Rough figures, taken from calculations and perturbed at random

rutile titanium dioxide, Al–H complex (Al_Ti–H_i) by approximate HSE06 (remark: sensitive to the host's soft mode) => E_bind for Al_Ti (q = -1) + H_i (q = +1) -> (Al_Ti-H_i) (q = 0) (isolated defects minus complex) 0.09 eV
beta-gallium oxide (No. 12), Al–Li complex (Al_Ga–Li_Ga) by approximate HSE06 => (+/0) CTL above the VBM 1.48 eV
silicon (Si), Sn–Fe complex (Sn_Si–Fe_i) by approximate HSE06 => (+/0) CTL above the VBM 0.62 eV
hafnon (hafnium silicate), Al–F complex (Al_Si–F_O) by approximate HSE06 => E_bind for Al_Si (q = 0) + F_O (q = +1) -> (Al_Si-F_O) (q = +1) (isolated defects minus complex) 0.67 eV